Estimates, from a fitted model

Columns: ML-estimated band gap [eV]; ML-estimated total thermal conductivity [W/(m K)]; ML-estimated compression modulus [GPa]; ML-estimated rigidity modulus [GPa]
monoclinic CaS2 (No. 15), 2.62 3.4 61 31.7
HfS0.9Se1.1, 1.49 5.8 37 25.7
NaLaGeO4, 5.23 2.3 90 40.6
BiTeBr0.2Cl0.8, 0.67 0.64 27 11.6
TiIr0.03Co0.97Sb, 1.00 19 140 77
GaFeAl, 0.17 4.3 120 70
AlV(WO4)2, 1.03 3.9 190 91
tetragonal NaB3Ta2S10 (No. 88), 2.18 1.8 27 16.4